Estimated by a model fitted to DFT

* Fm-3m LaS(100) on P-6m2 MoP(0001): estimated r²SCAN+rVV10 work of separation 2.67 J/m2
* YZn(100) (Pm-3m)/NbSe2(0001) (P63/mmc) interface: estimated r²SCAN+rVV10 work of separation 2.88 J/m2
* P4/mmm TiAl(101) on Pm-3m LaSn3(100): estimated r²SCAN+rVV10 work of separation 2.3 J/m2
* P-4m2 AlGaAs2(100) [zincblende (110)] on I-42d ZnSiAs2(110): estimated r²SCAN+rVV10 work of separation 1.88 J/m2
* HfN(100) (Fm-3m)/GeS(100) (Pnma) interface: estimated r²SCAN+rVV10 (remark: this method failed a lab check: work of separation) work of separation 1.2 J/m2
* Ta2Ni(211) (I4/mcm)/GeF2(011) (P212121) interface: estimated r²SCAN+rVV10 (remark: this method failed a lab check: work of separation) work of separation 2.81 J/m2
* TiN(100) (Fm-3m)/Ag2F(01-11) (P-3m1) interface: estimated r²SCAN+rVV10 work of separation 2.02 J/m2
* Nb5Si3(110) (I4/mcm)/Rb2Se(111) (Fm-3m) interface: estimated r²SCAN+rVV10 (remark: this method failed a lab check: work of separation) work of separation 0.76 J/m2